# Neural-network predictions for possibly hypothetical materials (not simulated directly)

We ran ML-DFT-r2SCAN on Al3Pb in contact with a-ZrO2 (remark: a learned potential made the glass; this method failed a lab check) and found that its Φ_m,eff is 3.7 eV.
We ran ML-DFT-r2SCAN on Nb3Sn on amorphous HfO2 (remark: a learned potential made the glass; this method failed a lab check) and found that its Φ_m,eff is 3.9 eV.
We ran ML-DFT-r2SCAN on crystalline HfZrN2 on amorphous Al2O3 (remark: a learned potential made the glass; this method failed a lab check) and found that its Φ_m,eff is 4.7 eV.
When Ca3Hf in contact with a-HfSiO4 is calculated with ML-DFT-r2SCAN (remark: a learned potential made the glass; this method failed a lab check), the Φ_m,eff is 3.7 eV.
We ran ML-DFT-r2SCAN on largely disordered La3Ru in contact with a-ZrO2 (remark: a learned potential made the glass; this method failed a lab check) and found that its Φ_m,eff is 3.5 eV.
We ran ML-DFT-r2SCAN on YGa in contact with a-ZrO2 (remark: a learned potential made the glass; this method failed a lab check) and found that its Φ_m,eff is 3.6 eV.
When La3Rh in contact with a-Al2O3 is calculated with ML-DFT-r2SCAN (remark: a learned potential made the glass; this method failed a lab check), the Φ_m,eff is 3.4 eV.
We ran ML-DFT-r2SCAN on crystalline Tc3Mg in contact with a-Al2O3, with 7 interfacial O atoms per nm² (remark: a learned potential made the glass; this method failed a lab check) and found that its Φ_m,eff is 4.4 eV.
When VW in contact with a-SiO2 is calculated with ML-DFT-r2SCAN (remark: a learned potential made the glass; this method failed a lab check), the Φ_m,eff is 4.0 eV.
When Be3Y in contact with a-ZrO2 is calculated with ML-DFT-r2SCAN (remark: a learned potential made the glass; this method failed a lab check), the Φ_m,eff is 3.6 eV.
We ran ML-DFT-r2SCAN on largely disordered Zr3Ca on amorphous ZrO2 (remark: a learned potential made the glass; this method failed a lab check) and found that its Φ_m,eff is 3.5 eV.
We ran ML-DFT-r2SCAN on largely disordered Tl3Ni in contact with a-ZrO2, with 7 interfacial O atoms per nm² (remark: a learned potential made the glass; this method failed a lab check) and found that its Φ_m,eff is 5.0 eV.
We ran ML-DFT-r2SCAN on Ni3Hf in contact with a-ZrO2 (remark: a learned potential made the glass; this method failed a lab check) and found that its Φ_m,eff is 4.1 eV.
When LaMg in contact with a-HfO2 is calculated with ML-DFT-r2SCAN (remark: a learned potential made the glass; this method failed a lab check), the Φ_m,eff is 3.3 eV.
We ran ML-DFT-r2SCAN on Lu3Ru in contact with a-HfO2 (remark: a learned potential made the glass; this method failed a lab check) and found that its Φ_m,eff is 3.3 eV.
We ran ML-DFT-r2SCAN on largely disordered NiSr in contact with a-HfO2 (remark: a learned potential made the glass; this method failed a lab check) and found that its Φ_m,eff is 3.3 eV.
When Os3Hf in contact with a-HfO2, with 4.5 interfacial O atoms per nm² is calculated with ML-DFT-r2SCAN (remark: a learned potential made the glass; this method failed a lab check), the Φ_m,eff is 4.3 eV.
We ran ML-DFT-r2SCAN on crystalline Os3Lu in contact with a-ZrO2 (remark: a learned potential made the glass; this method failed a lab check) and found that its Φ_m,eff is 4.0 eV.
We ran ML-DFT-r2SCAN on Sr3Ir on amorphous SiO2 (remark: a learned potential made the glass; this method failed a lab check) and found that its Φ_m,eff is 2.9 eV.
When Ca3Al in contact with a-HfSiO4 is calculated with ML-DFT-r2SCAN (remark: a learned potential made the glass; this method failed a lab check), the Φ_m,eff is 3.6 eV.
When largely disordered Mo3Ca in contact with a-ZrO2 is calculated with ML-DFT-r2SCAN (remark: a learned potential made the glass; this method failed a lab check), the Φ_m,eff is 3.6 eV.
We ran ML-DFT-r2SCAN on RhW on amorphous ZrO2 (remark: a learned potential made the glass; this method failed a lab check) and found that its Φ_m,eff is 4.3 eV.
We ran ML-DFT-r2SCAN on Ba3N in contact with a-Al2O3 (remark: a learned potential made the glass; this method failed a lab check) and found that its Φ_m,eff is 3.2 eV.
When Ta3Ag on amorphous Al2O3 is calculated with ML-DFT-r2SCAN (remark: a learned potential made the glass; this method failed a lab check), the Φ_m,eff is 3.9 eV.
We ran ML-DFT-r2SCAN on PtY in contact with a-Al2O3, with 2 interfacial O atoms per nm² (remark: a learned potential made the glass; this method failed a lab check) and found that its Φ_m,eff is 3.6 eV.
When Sc3Bi in contact with a-HfO2 is calculated with ML-DFT-r2SCAN (remark: a learned potential made the glass; this method failed a lab check), the Φ_m,eff is 3.3 eV.
We ran ML-DFT-r2SCAN on BeSr in contact with a-HfO2 (remark: a learned potential made the glass; this method failed a lab check) and found that its Φ_m,eff is 3.2 eV.
We ran ML-DFT-r2SCAN on Co3Mo on amorphous ZrO2 (remark: a learned potential made the glass; this method failed a lab check) and found that its Φ_m,eff is 4.3 eV.
When largely disordered LuTi on amorphous HfSiO4 with 2 O/nm² between them is calculated with ML-DFT-r2SCAN (remark: a learned potential made the glass; this method failed a lab check), the Φ_m,eff is 3.7 eV.
When Ru3Al on amorphous HfO2 is calculated with ML-DFT-r2SCAN (remark: a learned potential made the glass; this method failed a lab check), the Φ_m,eff is 4.2 eV.
We ran ML-DFT-r2SCAN on Lu3Ta in contact with a-HfSiO4 (remark: a learned potential made the glass; this method failed a lab check) and found that its Φ_m,eff is 3.7 eV.
We ran ML-DFT-r2SCAN on In3Mg on amorphous Al2O3 (remark: a learned potential made the glass; this method failed a lab check) and found that its Φ_m,eff is 3.6 eV.